These calculated values have been blurred a little, so none is exact.

Question: For BaPd(010) on a BaSnO3(100) substrate (remark: this method failed a lab check: work of separation), what is the ideal work of separation in approximate r2SCAN+rVV10? Answer: 2.1 J m⁻².
We report the approximate r2SCAN solute-vacancy binding energy (positive when binding is favorable) for vacancy-mediated tantalum diffusion on the nickel sublattice in fcc Ni as 0.10 eV.
At the approximate HSE06 level, the metastable (2-/-) CTL below the CBM for an oxygen–carbon defect pair (O_i–C_N) in β-Si3N4 is about 1.01 eV.
Evaluating the ΔE_seg per defect for W Σ9(114) GB + O_i (site 1, 2× cell) with approximate r2SCAN (Ansatz, on a learned potential's structure, grain ang: 15, mesh ang: 32, relaxed ang: 11) gives -2.69 eV.
Turning to a film of Rh(111) on NaTaO3(010) (remark: this method failed a lab check: a work of adhesion's change between two substrates), the approximate r2SCAN+rVV10 ideal work of separation amounts to 0.6 J m⁻².
Our approximate r2SCAN+rVV10 estimate of the work of separation without relaxation for the NbSe2/single-layer PtSe2 junction is 0.94 J m⁻².
Using approximate HSE06, we find that the pairing energy for neutral pair from neutral constituents (energy cost of separating the pair) for Ta on Hf's site next to interstitial H in monoclinic HfO2 (P21/c) is 2.54 eV.
The approximate HSE06 + SOC data give the conduction band offset E_c(Ge) − E_c(Si0.46875Ge0.53125) for the Ge0.53125Si0.46875/Ge heterojunction on a (001) Si substrate as about 0.3 eV.
Within approximate r2SCAN, the segregation energy at the most favourable site for Ag with Ru in solid solution (450 K) comes to about 0.06 eV.
As for H as an interstitial at the interface of Si0.5Ge0.5 on Si(110) (1.19×10¹⁴ per cm²) (remark: the alloy is an ordered stand-in), the interface segregation energy with respect to a bulk-like site in Si0.5Ge0.5 with approximate r2SCAN comes out at 0.1 eV.
Approximate r2SCAN interface segregation energy with respect to a bulk-like site in GaN for substitutional Mg on the Al or Ga site at the AlN/GaN(0001) heterointerface (2.85×10¹⁴ atoms/cm²): about -0.1 eV.
Modelling substitutional In on the Al or Ga site at the Al0.5Ga0.5As/GaAs(001) heterointerface (1.56×10¹⁴ atoms/cm²) with approximate r2SCAN, one finds that the interface segregation energy with respect to a bulk-like site in Al0.5Ga0.5As is about 0.01 eV.
